Estimated by a model fitted to DFT

ML-estimated r2SCAN+rVV10 run on ZrW2 (111) [Fd-3m]/CoSn (0001) [P6/mmm] junction finished: work of separation = 5.13 J/m²
ML-estimated r2SCAN+rVV10 run on NbRh3 (100) [Pm-3m]/Mg2V2O7 (001) [P-1] junction (remark: this method failed a lab check: work of separation) finished: work of separation = 1.89 J/m²